Estimated by a model fitted to DFT

When a complex of the V_B defect and Ga on the B sublattice at nearest-neighbour separation in cubic BN is calculated with ML-estimated HSE06, the binding energy (positive if they attract) (Ga_B(0) + v_B(-3) → Ga_B–v_B(-3)) is 0.64 eV. When a complex of N substituting for O and an empty Si lattice site at nearest-neighbour separation in α-quartz SiO2 is calculated with ML-HSE06, the binding energy (attraction positive) for N_O(-1) + v_Si(-4) → N_O–v_Si(-5) is -2.43 eV. We ran surrogate HSE06 on the magnesium vacancy beside yttrium at a magnesium site in periclase (MgO) and found that its binding energy (positive if they attract) (Fermi level at the conduction band's bottom) is 1.04 eV. When the Ge_Si-Cr_i complex in β-Si3N4 in P63/m is calculated with ML-HSE06, the pair binding energy (Ge_Si(-2) + Cr_i(0) → Ge_Si–Cr_i(-2)) is 1.05 eV. When Be on the Zn site paired with a Ga atom occupying a Zn site in ZnTe in F-43m is calculated with ML-HSE06, the E_B (neutral) is 0.11 eV. We ran ML-predicted HSE06 on the Sb_La-Zn_La complex in rhombohedral LaAlO3 in R-3c and found that its binding energy for Sb_La(-2) + Zn_La(-2) → Sb_La–Zn_La(-4) is 0.11 eV. We ran estimated HSE06 on the Ni_i defect with substitutional B on the Ge site as its nearest neighbour in α-Ge and found that its binding energy for all-neutral constituents is 0.3 eV. When the C_O-Li_i pair in polar orthorhombic HfO2 is calculated with ML-HSE06, the energy released by the reaction C_O(-2) + Li_i(-1) → C_O–Li_i(-3) is 0.23 eV. We ran ML-HSE06 on substitutional Pt on the C site and an interstitial H atom side by side in 3C-SiC in F-43m and found that its E_B (neutral) is 2.25 eV. We ran ML-estimated HSE06 on Mo substituting for Zr adjacent to substitutional La on the Zr site in monoclinic ZrO2 in P21/c and found that its binding energy (positive if they attract) (La_Zr(-1) + Mo_Zr(0) → La_Zr–Mo_Zr(-1)) is 0.15 eV. We ran ML-estimated HSE06 on Ge on Si's site next to interstitial vanadium (V, which isn't a vacancy) in diamond cubic Si in Fd-3m and found that its pairing energy (Fermi energy at mid-gap, > 0 is attractive) is 0.06 eV. We ran ML-predicted HSE06 on the Cl_i defect and Lu substituting for Mo side by side in bulk 2H-MoS2 and found that its binding energy for E_F pinned at mid-gap is 0.89 eV. We ran ML-estimated HSE06 on the nearest-neighbour configuration of Br substituting for O and substitutional I on the O site in InGaZnO4 in P2/m (an ordered alloy) and found that its binding energy, neutral complex from neutral partners is -0.14 eV. We ran surrogate HSE06 on the Li interstitial with one Mg atom in place of a host C atom as its nearest neighbour in diamond and found that its neutral binding energy is 5.93 eV. We ran estimated HSE06 on a complex of Re occupying one Ga site and B substituting for Ga at nearest-neighbour separation in wurtzite GaN in P63mc and found that its binding energy with the Fermi level at mid-gap is 0.31 eV. When the nearest-neighbour pair of the Re_In substitutional defect and the Mg_Ga substitutional defect in CuAu-I ordered InGaAs2 in P-4m2 (an ordered alloy) is calculated with ML-estimated HSE06, the binding energy (positive if they attract) (Mg_Ga(-1) + Re_In(+2) → Mg_Ga–Re_In(+1)) is 0.54 eV.